Output of a DFT surrogate (not first-principles results)

Calculations on amorphous Co39B54Hf7 with ML-DFT-r2SCAN (remark: a learned potential made the glass) yield a formation energy of -0.15 eV/atom.

Calculations on non-crystalline Ge20Ga9Te71 with ML-r2SCAN+rVV10 (remark: a learned potential made the glass) yield a formation energy of -0.01 eV/atom.

With ML-r2SCAN+rVV10, we obtain for non-crystalline Si0.65Zr0.19Mg0.16O1.315N0.35 (remark: a learned potential made the glass) a formation energy of -2.65 eV/atom.

Calculations on non-crystalline 57ZnO–26WO3–17SiO2 (mol%) with ML-r2SCAN+rVV10 (remark: a learned potential made the glass) yield a formation energy of -2.11 eV/atom.

With ML-r2SCAN+rVV10, we obtain for non-crystalline 78.8HfO2–12.1Nb2O5–9.1Bi2O3 (mol%) (remark: a learned potential made the glass) a formation energy of -3.25 eV/atom.

Calculations on non-crystalline Si0.95Y0.05O0.715N0.84 with ML-r2SCAN+rVV10 (remark: a learned potential made the glass) yield a formation energy of -1.88 eV/atom.

With ML-DFT-r2SCAN, we obtain for a-Fe69B18Co13 (remark: a learned potential made the glass) a formation energy of 0.03 eV/atom.

Calculations on non-crystalline Zn31Te29Se40 with ML-r2SCAN+rVV10 (remark: a learned potential made the glass) yield a formation energy of -0.32 eV/atom.

Calculations on non-crystalline Ge55Te13Se32 with ML-r2SCAN+rVV10 (remark: a learned potential made the glass) yield a formation energy of -0.02 eV/atom.

With ML-DFT-r2SCAN, we obtain for a-Zn61B12Fe15Ta12 (remark: a learned potential made the glass) a formation energy of 0.10 eV/atom.

Calculations on non-crystalline Sb33S52Se15 with ML-r2SCAN+rVV10 (remark: a learned potential made the glass) yield a formation energy of -0.13 eV/atom.

With ML-r2SCAN+rVV10, we obtain for amorphous Mo53La47 oxynitride with 39% N (remark: a learned potential made the glass) a formation energy of -2.39 eV/atom.

With ML-r2SCAN+rVV10, we obtain for non-crystalline C84Si11N5 (3.176 g/cc) (remark: a learned potential made the glass) a formation energy of 0.53 eV/atom.

Calculations on amorphous Co69Sr25Ge6 oxide with ML-r2SCAN+rVV10 (remark: a learned potential made the glass) yield a formation energy of -2.04 eV/atom.

Calculations on non-crystalline Ge49Sn14Se37 with ML-r2SCAN+rVV10 (remark: a learned potential made the glass) yield a formation energy of -0.09 eV/atom.

Calculations on non-crystalline 44HfO2–39MgO–17ZrO2 (mol%) with ML-r2SCAN+rVV10 (remark: a learned potential made the glass) yield a formation energy of -3.48 eV/atom.

Calculations on non-crystalline B79Ti10Ca11 with ML-DFT-r2SCAN (remark: a learned potential made the glass) yield a formation energy of -0.28 eV/atom.

Calculations on non-crystalline 56.2Ta2O5–43.8HfO2 (mol%) with ML-r2SCAN+rVV10 (remark: a learned potential made the glass) yield a formation energy of -3.21 eV/atom.

With ML-r2SCAN+rVV10, we obtain for non-crystalline Ge31Sb42S27 (remark: a learned potential made the glass) a formation energy of 0.00 eV/atom.

With ML-r2SCAN+rVV10, we obtain for non-crystalline Pt6Se94 (remark: a learned potential made the glass) a formation energy of 0.02 eV/atom.

Calculations on non-crystalline 62HfO2–38BaO (mol%) with ML-r2SCAN+rVV10 (remark: a learned potential made the glass) yield a formation energy of -3.57 eV/atom.

Calculations on non-crystalline 33.3Al2O3–66.7GeO2 (mol%) with ML-r2SCAN+rVV10 (remark: a learned potential made the glass) yield a formation energy of -2.40 eV/atom.

With ML-r2SCAN+rVV10, we obtain for non-crystalline 63SiO2–37ZrO2 (mol%) (remark: a learned potential made the glass) a formation energy of -3.18 eV/atom.

Calculations on non-crystalline 53TeO2–47WO3 (mol%) with ML-r2SCAN+rVV10 (remark: a learned potential made the glass) yield a formation energy of -1.69 eV/atom.